Estimates for ideal, clean interfaces

formula  theory  work per unit area to separate the interface into two free surfaces [J m-2]
B13C2 (0001)/Au (111)  estimated r2SCAN+rVV10  2.67